Estimated by a model fitted to DFT

formula & space group & case & method & result \\
\hline
tetragonal HfSiO4 & I4_1/amd, No. 141 & manganese-tungsten pair (Mn_Si–W_Hf) & estimated HSE06 & binding energy (neutral pair from neutral constituents, positive if bound) 1.87 eV \\
monoclinic HfO2 & - & strontium-potassium pair (Sr_Hf–K_i) & ML-predicted HSE06 & binding energy ((Sr_Hf-K_i)•• formed from Sr_Hf• + K_i•, positive if bound) 0.15 eV \\